Surrogate-model predictions

Compound  Space group  System  Theory  Remark  (3+/2+) level's depth below the conduction band minimum [eV]
polar orthorhombic hafnium dioxide  #29  Co–Sc complex (Co(i)–Sc(Hf))  ML-HSE06  shallow levels aren't counted  5.79